Rough figures, taken from calculations and perturbed at random

With approximate HSE06, we obtain for substitutional indium on the hafnium site next to an interstitial copper atom in m-hafnium dioxide (remark: the host may rearrange around In_Hf–Cu_i(-2); the host may rearrange around In_Hf–Cu_i(-3); some electrons of In_Hf–Cu_i(-3) may be the host's own; a lower state of In_Hf–Cu_i(-3) may be missing) a (−3/−2) CTL above the VBM of 5.4 eV.
With approximate HSE06, we obtain for a vacancy on the oxygen sublattice next to an interstitial hydrogen atom in low quartz (silicon dioxide) (remark: v_O–H_i(+3) is lower with its parts further apart; v_O–H_i(+3) may not be converged) a (+1/+3) CTL above the VBM of 1.31 eV.